These calculated values have been blurred a little, so none is exact

## Hf0.5Zr0.5O2 in hafnia's polar orthorhombic form, with Hf and Zr in alternate (001) planes, complex of substitutional F on the O sublattice and N in place of one O atom
approximate HSE06 results
charge-conserving binding energy for F_O(+1) + N_O(-1) → F_O–N_O(0): 0.22 eV

## polar orthorhombic HfO2, Al_Hf-La_Hf complex
approximate HSE06 results
remark: the host may rearrange around Al_Hf–La_Hf(0)
E_B (neutral): 1.45 eV

## monoclinic Ga2O3, Ca_Ga-V_Ga complex
approximate HSE06 results
remark: Ca_Ga–v_Ga(-3) may not be converged; Ca_Ga–v_Ga can rearrange into a lower defect; the host may rearrange around v_Ga(-2); v_Ga can rearrange into a lower defect
defect-pair binding energy for Ca_Ga(-1) + v_Ga(-2) → Ca_Ga–v_Ga(-3): 0.12 eV

## α-Al2O3, C on O's site next to Ge on Al's site
approximate HSE06 results
binding energy of the neutral pair: 4.5 eV

## 4H-SiC, Ti on the Si sublattice as a nearest neighbour of N substituting for C
approximate HSE06 results
binding energy (positive if they attract) (N_C(+1) + Ti_Si(-1) → N_C–Ti_Si(0)): 1.92 eV

## monoclinic ZrO2 in P21/c, Ca-on-Zr substitution as a nearest neighbour of Si occupying one Zr site
approximate HSE06 results
remark: some electrons of Ca_Zr–Si_Zr(-3) may be the host's own
(-2/-3) level measured from the valence band maximum: 5.19 eV

## diamond cubic Si, nearest-neighbor pair of interstitial H and Te in place of one Si atom
approximate HSE06 results
E_B (neutral): 1.8 eV

## zinc-blende GaAs, substitutional sulfur on the arsenic sublattice beside substitutional gallium on the arsenic sublattice
approximate HSE06 results
binding energy at E_F = the valence band's top: 0.21 eV